Estimated by a model fitted to DFT

According to ML-predicted r²SCAN+rVV10, ZnIn₂Te₄(001) covered by GaSb(100) has an interface separation energy of 0.8 J/m2.

According to ML-predicted r²SCAN+rVV10, Ru(101̄1) covered by TaN(101̄0) [P6̄m2] has an interface separation energy of 3 J/m2.

According to ML-predicted r²SCAN+rVV10, TaRu(111) covered by Li(110) has an interface separation energy of 2.8 J/m2.

At the ML-predicted r²SCAN+rVV10 level, Zr₃AlN(021) covered by Ni₅Ge₃(110) shows an interface separation energy of 3.9 J/m2.

At the ML-predicted r²SCAN+rVV10 level, HfIr₃(111) covered by LaCd(100) shows an interface separation energy of 3.5 J/m2.

According to ML-predicted r²SCAN+rVV10, tetragonal PbTiO₃(210) covered by Rh(110) (remark: this method failed a lab check: work of separation) has an interface separation energy of 1.9 J/m2.

According to ML-predicted r²SCAN+rVV10, P6/mmm YGa2(0001) on Immm Rb2PtS2(001) (remark: this method failed a lab check: work of separation) has an interface separation energy of 0.5 J/m2.

At the ML-predicted r²SCAN+rVV10 level, Pd₇Se₂(001) covered by Ti₃AlN(110) shows an interface separation energy of 4.3 J/m2.

According to ML-predicted r²SCAN+rVV10, Co₂B(211) covered by HoHg(110) has an interface separation energy of 3.1 J/m2.

At the ML-predicted r²SCAN+rVV10 level, cubic C(100) covered by MoGe₂(101) (remark: this method failed a lab check: work of separation) shows an interface separation energy of 3.6 J/m2.

At the ML-predicted r²SCAN+rVV10 level, Fm-3m YH2(111) on R-3m Bi2Te2S(0001) (remark: this method failed a lab check: work of separation) shows an interface separation energy of 0.8 J/m2.

According to ML-predicted r²SCAN+rVV10, BaAg₂(011) covered by MoB₂(101̄4) has an interface separation energy of 1.8 J/m2.